These calculated values have been blurred a little, so none is exact

We ran approximate HSE on Zn on Ga's site next to a vacancy of P in zinc-blende GaP [F-43m] (remark: v_P can rearrange into a lower defect) and found that its pairing energy (isolated defects minus complex) for (Zn_Ga–V_P) (q = +2) from Zn_Ga (q = -1) + V_P (q = +3) is 1.41 eV.
We ran approximate HSE on Ga_Ge-Si_Ge in diamond-cubic germanium [No. 227] and found that its pairing energy (isolated defects minus complex) for EF at the VBM is -0.36 eV.
We ran approximate HSE on B_Si-H_i in silicon-I and found that its pairing energy (isolated defects minus complex) for (B_Si–H_i) (q = 0) from B_Si (q = -1) + H_i (q = +1) is 0.81 eV.
When P_Si-V_Si in 4H-silicon carbide is calculated with approximate HSE (remark: P_Si–v_Si can rearrange into a lower defect; v_Si(-4) may not be converged; v_Si can rearrange into a lower defect), the pairing energy (isolated defects minus complex) for (P_Si–V_Si) (q = -3) from P_Si (q = +1) + V_Si (q = -4) is 2.1 eV.
We ran approximate HSE on Cu_Ga-Zn_Ga in cubic gallium arsenide and found that its pairing energy (isolated defects minus complex) for neutral pair from neutral constituents is 0.26 eV.
When Zn_Al-H_i in alpha-alumina [No. 167] is calculated with approximate HSE, the pairing energy (isolated defects minus complex) for (Zn_Al–H_i) (q = 0) from Zn_Al (q = -1) + H_i (q = +1) is 0.63 eV.
We ran approximate HSE on La_Hf-Sc_Hf in ferroelectric orthorhombic hafnium oxide (remark: the host may rearrange around La_Hf–Sc_Hf(+1); the host may rearrange around La_Hf(+1)) and found that its pairing energy (isolated defects minus complex) for (La_Hf–Sc_Hf) (q = +1) from La_Hf (q = +1) + Sc_Hf (q = 0) is 0.76 eV.
We ran approximate HSE on Ge_La-O_i in A-lanthanum oxide and found that its pairing energy (isolated defects minus complex) for (Ge_La–O_i) (q = +1) from Ge_La (q = +1) + O_i (q = 0) is -0.04 eV.
We ran approximate HSE on F_O-Sn_In in c-indium oxide and found that its pairing energy (isolated defects minus complex) for neutral pair from neutral constituents is 0.15 eV.
When Al_Ga-V_O in monoclinic gallium oxide is calculated with approximate HSE, the pairing energy (isolated defects minus complex) for EF at the CBM is -0.17 eV.
We ran approximate HSE on Sc on Hf's site next to Ta on Hf's site in HfZrO4 [Pc] (an ordered alloy) (remark: some electrons of Sc_Hf–Ta_Hf(-5) may be the host's own; some electrons of Ta_Hf(-4) may be the host's own) and found that its pairing energy (isolated defects minus complex) for EF at the CBM is -0.37 eV.
When Nb on Sn's site next to Sb on Sn's site in rutile SnO2 [P42/mnm] is calculated with approximate HSE, the pairing energy (isolated defects minus complex) for (Nb_Sn–Sb_Sn) (q = +1) from Nb_Sn (q = +1) + Sb_Sn (q = +1) + e⁻ is -0.73 eV.